Compound	Space group	Theory	r2SCAN+SOC band gap [eV]
BaInIO₆	P312, trigonal	ML-r²SCAN + SOC	2.96
SrBaTeS	P-1	ML-r²SCAN + SOC	1.98
K₆Cl₅F	C2/m, monoclinic	ML-r²SCAN + SOC	5.90
Mg₄As₂O	I4/mmm, tetragonal	ML-r²SCAN + SOC	1.59
K6MgSe4	P63mc	ML-r²SCAN + SOC	2.34
C₄H₁₂F₁₀O₂Th₂	P2₁/c, monoclinic	ML-r²SCAN + SOC	6.70
double perovskite La₂ZnPtO₆	-	ML-r²SCAN + SOC	1.98
BiInO₃	R3c, rhombohedral	ML-r²SCAN + SOC	3.18
Mg₆Ge₂Si	Immm, orthorhombic	ML-r²SCAN + SOC	0.36
PtHI	Ama2	ML-r²SCAN + SOC	1.11
CsAgCaCl₄	P2₁/m, monoclinic	ML-r²SCAN + SOC	3.92
Li4CdZnIn4Se4S6	P21/m	ML-r²SCAN + SOC	1.72